These calculated values have been blurred a little, so none is exact

With approximate r2SCAN, we obtain for Al migration by the interstitial mechanism in BN (P63/mmc) (hexagonal, charge +3) a barrier to migration along the (0 0 1) plane of 0.4 eV. Calculations on diffusion of the Ru_Rh-v_Rh complex in Rh (rhodium) with approximate r2SCAN yield a three-dimensional migration energy of 2.14 eV. Calculations on diffusion of interstitial Cl in 3C-silicon carbide (#216) (charge state -1) with approximate HSE06 (remark: At the lowest form or the saddle a carrier is only weakly bound, and spreads over much of the supercell) yield a three-dimensional migration energy of 1.65 eV. With approximate r2SCAN, we obtain for diffusion of interstitial Na in MgO (magnesium oxide) (charge state +1) a three-dimensional migration energy of 0.19 eV. Calculations on diffusion of interstitial Sn in Si (silicon) (charge state 0) with approximate HSE06 (remark: In r2SCAN a form with the displaced host atom further from the guest, or the host further rearranged, lies up to 0.1 eV below the lowest compact form) yield a three-dimensional migration energy of 0.5 eV. Calculations on Cu migration by the vacancy mechanism in CaF2 (Fm-3m) (fluorite-type, on Ca's site, paired with a vacancy of Ca, charge -2, unpaired electrons: 1) with approximate r2SCAN yield a three-dimensional migration energy of 1.63 eV. With approximate HSE06, we obtain for diffusion of the S_N-v_N complex in AlN (aluminum nitride) (charge state +2) (remark: The guest and the vacancy have formal charges of one sign, so they may repel, and be kept together only by the definition) a barrier to migration along the (0 0 1) plane of 4.79 eV. Calculations on diffusion of interstitial F in tetragonal strontium titanate (#140) (charge state -1) with approximate HSE06 yield a barrier to migration along the (1 1 0) plane of 1.15 eV. With approximate r2SCAN, we obtain for diffusion of the Au_Pt-v_Pt complex in Pt (platinum) a three-dimensional migration energy of 1.27 eV. With approximate r2SCAN, we obtain for Ga migration by the interstitial mechanism in La2O3 (P-3m1) (hexagonal, charge +3) (remark: The lowest form's or the saddle's largest moves, in the smaller cell and then in HSE06, add up to over 0.8 Å, so HSE06's value is less sure) a barrier to migration along the (0 0 1) plane of 0.38 eV. With approximate r2SCAN, we obtain for diffusion of interstitial Cu in bixbyite indium oxide (#206) (charge state +2, unpaired electrons: 1) a three-dimensional migration energy of 0.47 eV. With approximate r2SCAN, we obtain for diffusion of interstitial Ni in anatase titanium dioxide (#141) (charge state +2, unpaired electrons: 2) a three-dimensional migration energy of 0.58 eV. With approximate HSE06, we obtain for diffusion of interstitial C in rhombohedral lanthanum aluminate (#167) (charge state +4) a barrier to migration along the (0 0 1) plane of 1.75 eV. With approximate r2SCAN, we obtain for diffusion of interstitial P in orthorhombic yttrium fluoride (#62) (charge state +5) (remark: 1 of the search's elastic bands or relaxations gave no result, which could hide a lower path) a migration barrier height along [0 1 0] of 2.79 eV. Calculations on diffusion of the Ti_Ge-v_Ge complex in rutile germanium dioxide (#136) (charge state -4) with approximate r2SCAN yield a migration barrier height along [0 0 1] of 3.74 eV. With approximate r2SCAN, we obtain for diffusion of the Ru_Au-v_Au complex in Au (gold) a three-dimensional migration energy of 1.12 eV. With approximate HSE06, we obtain for diffusion of the In_Sn-v_Sn complex in rutile tin dioxide (#136) (charge state -5) (remark: r2SCAN's barrier changed by -0.46 eV from the smaller supercell to the larger, so it may not be converged in the cell's size; The guest and the vacancy have formal charges of one sign, so they may repel, and be kept together only by the definition) a three-dimensional migration energy of 1.63 eV. With approximate r2SCAN, we obtain for diffusion of interstitial P in GaAs (gallium arsenide) (charge state +1) a three-dimensional migration energy of 0.74 eV. With approximate HSE06, we obtain for diffusion of interstitial W in zinc-blende ZnS (#216) (charge state 0) (remark: The program warned of excitonic_instability at the lowest form or on the highest hop, so an electronic state may not be the lowest; At the highest saddle the closed shell isn't the lowest electronic state; If the spin changes on the way, to 4 unpaired electrons, the barrier in r2SCAN could be as low as 0.61 eV; If the spin changes on the way, to 4 unpaired electrons, the barrier in HSE06 could be as low as 0.64 eV; If the spin changes on the way, to 2 unpaired electrons, the barrier in r2SCAN in the smaller cell could be as low as 0.98 eV) a three-dimensional migration energy of 1.59 eV. With approximate HSE06, we obtain for diffusion of interstitial Au in AlAs (aluminum arsenide) (charge state -1) a three-dimensional migration energy of 1.01 eV. With approximate HSE06, we obtain for diffusion of the P_N-v_N complex in GaN (gallium nitride) (charge state +1) a three-dimensional migration energy of 4.52 eV. Calculations on Au migration by the interstitial mechanism in Ge (Fd-3m) (diamond-cubic, charge +1) with approximate r2SCAN yield a three-dimensional migration energy of 0.12 eV. Calculations on Mo migration by the vacancy mechanism in Ta (Im-3m) (bcc, on Ta's site, paired with a vacancy of Ta) with approximate r2SCAN yield a three-dimensional migration energy of 1.66 eV. With approximate r2SCAN, we obtain for Zr migration by the interstitial mechanism in HfO2 (Pca21) (polar orthorhombic, charge +4) (remark: r2SCAN's barrier changed by +0.48 eV from the smaller supercell to the larger, so it may not be converged in the cell's size) a migration barrier height along [0 0 1] of 3.13 eV.